Learned estimates of DFT results for possibly hypothetical materials (not simulated directly):

crystal & theory & remark & electron barrier [eV] \\
\hline
P21/m MoTe2(001) on Pnma SrZrO3(010) & ML-r2SCAN+rVV10 with HSE06 band edges & this method failed a lab check & 3.43 \\